SrDyInCuTe2O9 (C2/c) by ML-r2SCAN => ω_max 734 cm-1
WIr3 (P63/mmc) by ML-r2SCAN => ω_max 219 cm-1
Nb2HfSe4 (P321) by ML-r2SCAN+U => ω_max 289 cm-1
CsZn(HSeO3)2Br (P2/c) by ML-r2SCAN => ω_max 3305 cm-1
K2NaC6N9 (P6_3/m) by ML-r2SCAN => ω_max 2325 cm-1
Hf2CrSi2 (P4/mbm) by ML-r2SCAN => ω_max 433 cm-1
BaAl2O4 (Imma) by ML-r2SCAN => ω_max 913 cm-1
Cu2MgSiSe2S2 (Fmm2) by ML-r2SCAN => ω_max 498 cm-1
S2PtAl (P1) by ML-r2SCAN => ω_max 497 cm-1
YCo2Si2 (I4/mmm) by ML-r2SCAN => ω_max 439 cm-1
BaIn4O7 (Pmn2_1) by ML-r2SCAN => ω_max 675 cm-1
TiZn2Cu2F12 (Pnnm) by ML-r2SCAN => ω_max 676 cm-1
Bi3ScO (Pm-3m) by ML-r2SCAN => ω_max 414 cm-1
Tl2SnS3 (Pnma) by ML-r2SCAN+rVV10 => ω_max 358 cm-1
ZnCa3Te4 (P-4m2) by ML-r2SCAN+rVV10 => ω_max 240 cm-1
Pd2TiO6 (C2/m) by ML-r2SCAN+rVV10 => ω_max 691 cm-1
Mg2SnAs2 (P-3m1) by ML-r2SCAN => ω_max 282 cm-1
Be4Sb2SiTe3 (I-4m2) by ML-r2SCAN => ω_max 551 cm-1
Ag2CdSnSe2Te2 (C2) by ML-r2SCAN+rVV10 => ω_max 226 cm-1
GdF3 (P2/m) by ML-r2SCAN => ω_max 497 cm-1
InGaB2Te3S3 (P-1) by ML-r2SCAN+rVV10 => ω_max 875 cm-1
CoGe (P6_3/mmc) by ML-r2SCAN => ω_max 312 cm-1
AgF4 (P-1) by ML-r2SCAN+U+rVV10 => ω_max 691 cm-1
Rb3Sc(VO4)2 (P-3) by ML-r2SCAN => ω_max 975 cm-1
Mg2SrO3 (P-3m1) by ML-r2SCAN => ω_max 643 cm-1
CaRh2As2 (P4/nmm) by ML-r2SCAN => ω_max 278 cm-1
Y3SbO7 (P-1) by ML-r2SCAN => ω_max 789 cm-1
CoCr2SeS3 (Imm2) by ML-r2SCAN => ω_max 378 cm-1
CdAg2PbSeS3 (P-1) by ML-r2SCAN => ω_max 320 cm-1
Tl2Te3 (I4_1md) by ML-r2SCAN+rVV10 => ω_max 162 cm-1
TiGaMoRh (Pm-3m) by ML-r2SCAN => ω_max 279 cm-1
P2O3 (P2_1/c) by ML-r2SCAN+rVV10 => ω_max 1099 cm-1